These calculated values have been blurred a little, so none is exact

monoclinic HfO2 (space group P21/c), Ta on Hf's site next to interstitial H / approximate HSE / Eb (Ta_Hf^{1+} + H_i^{1+} ⇌ (Ta_Hf–H_i)^{2+}, positive means attraction) -0.44 eV